These calculated values have been blurred a little, so none is exact.

The table lists the approximate HSE06 migration barrier (within the (0 0 1) plane) for gallium-vacancy-assisted migration of gallium-site iron in gallium mononitride (#186, wurtzite, triply negative, unpaired electrons: 5) as about 2.1 eV.
The approximate r2SCAN result for the migration barrier (within the (0 0 1) plane) of interstitial cobalt (Co_i) diffusion in lanthanum(III) oxide (#164, hexagonal, net charge 0, unpaired electrons: 1) is 0.11 eV.
For interstitial arsenic (As_i) diffusion in zinc monoselenide (#216, zinc-blende, singly positive), the migration barrier (in all three dimensions) at the approximate HSE06 level of theory is about 0.85 eV.
The approximate HSE06 prediction for the migration barrier (in all three dimensions) of interstitial argon (Ar_i) diffusion in gallium(III) antimonide (#216, zinc-blende, net charge 0) is 1.85 eV.
Based on approximate r2SCAN, the migration barrier (within the (1 0 0) plane) for interstitial indium (In_i) diffusion in hafnium dioxide (#14, monoclinic, singly positive) is estimated at 2.4 eV.
If you need the migration barrier (along [0 0 1]) for interstitial aluminum (Al_i) diffusion in trisilicon tetranitride (#176, β-phase, triply positive), approximate r2SCAN gives 0.3 eV.
In this work, the migration barrier (in all three dimensions) for interstitial helium (He_i) diffusion in calcium difluoride (#225, fluorite-type, net charge 0) at the approximate HSE06 level is 1.65 eV.
Note that the approximate r2SCAN migration barrier (along [0 0 1]) for Co migration by the interstitial mechanism in HfSiO4 (I41/amd, zircon-type, charge +1, unpaired electrons: 2) (remark: By the program's test, r2SCAN's top is a crossing of two electronic states, and not a smooth saddle) is about 0.34 eV.
Result for Br migration by the interstitial mechanism in WSe2 (P63/mmc, bulk 2H, charge -1) (remark: r2SCAN's barrier changed by -0.36 eV from the smaller supercell to the larger, so it may not be converged in the cell's size), approximate r2SCAN level, migration barrier (within the (0 0 1) plane): about 1.89 eV.
Estimated migration barrier (along [0 1 0]) for interstitial copper (Cu_i) diffusion in gallia (#12, β-phase, doubly positive, unpaired electrons: 1) (approximate HSE06): about 0.22 eV.
The migration barrier (within the (0 0 1) plane) for interstitial zirconium (Zr_i) diffusion in yttrium oxide fluoride (#166, rhombohedral, doubly positive, unpaired electrons: 2) (remark: In r2SCAN the search met a form with two or more host atoms on other elements' sites, 4.4 eV under the path's top; If the spin changes on the way, to 0 unpaired electrons, the barrier in r2SCAN could be as low as 4.44 eV; If the spin changes on the way, to 0 unpaired electrons, the barrier in HSE06 could be as low as 4.43 eV), according to approximate HSE06, is 4.22 eV.
Using approximate HSE06, we find that the migration barrier (along [0 0 1]) for Cl migration by the interstitial mechanism in GeO2 (P3121, α-quartz, charge +1) is about 1.3 eV.
Based on approximate HSE06, the migration barrier (in all three dimensions) for interstitial fluorine (F_i) diffusion in boron nitride (#216, zinc-blende, singly negative) (remark: r2SCAN's barrier changed by -0.42 eV from the smaller supercell to the larger, so it may not be converged in the cell's size) is estimated at about 1.51 eV.
For interstitial indium (In_i) diffusion in magnesium monoxide (#225, rock-salt, triply positive) (remark: In r2SCAN a form with the displaced host atom further from the guest, or the host further rearranged, lies up to 0.9 eV below the lowest compact form), the migration barrier (in all three dimensions) at the approximate r2SCAN level of theory is about 1.90 eV.
Turning to interstitial cobalt (Co_i) diffusion in gallia (#12, β-phase, singly positive, unpaired electrons: 2), the approximate HSE06 migration barrier (along [0 1 0]) amounts to about 0.14 eV.
